| compound | symmetry | theory | room-temperature resistivity [μΩ cm] |
|---|---|---|---|
| CoTe4W | P63/mmc, no. 194 | ML-DFT (r2SCAN) | 130 |
| ZrRh2 | Immm | ML-PBEsol with spin–orbit coupling | 22.2 |
| In3Ir2Sr4 | C2/m, no. 12 | ML-DFT (r2SCAN) | 57 |
| CrSi2W | P4mm, no. 99 | ML-DFT (r2SCAN) | 19.2 |
| AlPd21Sb6Sc2 | P4/nmm, no. 129 | ML-DFT (r2SCAN) | 38.8 |
| SiSnV6 | Pm-3, no. 200 | ML-DFT (r2SCAN) | 125 |
| C4Mn16Si | C2/m, no. 12 | ML-DFT (r2SCAN) | 151 |
| B2O6Ra2Yb | C2/m, no. 12 | ML-DFT (r2SCAN) | 48 |
| Hf12N10Si2Ti5 | Fm-3, no. 202 | ML-DFT (r2SCAN) | 79 |
| Er4N9Si8Ti9V6 | Cmcm, no. 63 | ML-DFT (r2SCAN) | 87 |
| Pd5SbTl | P4/mmm, no. 123 | ML-PBEsol with spin–orbit coupling | 11.4 |
| Ta2GaRu5 | Pbam | ML-DFT (r2SCAN) | 42.7 |
| FeSc | Pm-3m, no. 221 | ML-DFT (r2SCAN) | 25.9 |
| Sc4GaC2Bi | P-6m2 | ML-DFT (PBEsol) | 19.7 |
| Ag10Al2Sr | Fmmm, no. 69 | ML-PBEsol with spin–orbit coupling | 13.0 |
| Ag2ScSi2 | I4/mmm, no. 139 | ML-DFT (r2SCAN) | 13.7 |
| C6KW2 | P-6m2, no. 187 | ML-DFT (r2SCAN) | 24.1 |
| VZn6 | R-3, no. 148 | ML-DFT (r2SCAN) | 37.1 |
| B4ErNi | Cc, no. 9 | ML-DFT (r2SCAN) | 49 |
| CoCr3O | Cmcm, no. 63 | ML-DFT (r2SCAN) | 80 |
| FeIrMg5Sc | P2/m, no. 10 | ML-DFT (r2SCAN) | 31.8 |
| InMg5 | Cmmm, no. 65 | ML-DFT (r2SCAN) | 6.6 |
| Au2Rh2Sc | I4/mmm, no. 139 | ML-DFT (r2SCAN) | 15.4 |
| C4Nb8Tl | C2/m, no. 12 | ML-DFT (r2SCAN) | 71 |
| GeHfRh2 | Cmcm, no. 63 | ML-DFT (r2SCAN) | 47 |
| PtAgAu | C2/m | ML-DFT (r2SCAN) | 5.4 |
| Au2Ge2Ir | I4/mmm, no. 139 | ML-DFT (PBEsol) | 20.1 |
| Cr7N8Ta | Fm-3m, no. 225 | ML-DFT (r2SCAN) | 55 |
| GeLaPt | P213, no. 198 | ML-PBEsol with spin–orbit coupling | 141 |
| Co2Ga15Zn3Zr | Pmm2, no. 25 | ML-DFT (r2SCAN) | 39.3 |
| AlYZn | P3m1, no. 156 | ML-DFT (r2SCAN) | 26.2 |
| Hf4MnCuP2 | Pm | ML-DFT (PBEsol) | 69 |